Task: estimate the ML-r²SCAN+rVV10 with HSE06 band edges result for HfO<sub>2</sub>(100) (polar orthorhombic hafnia type) with a Co(0001) overlayer.
Answer: electron barrier 2.08 eV

Task: estimate the ML-r²SCAN+rVV10 with HSE06 band edges result for ZrO<sub>2</sub>(−111) (baddeleyite type) with a Cu<sub>3</sub>Au(111) overlayer.
Answer: electron barrier 1.62 eV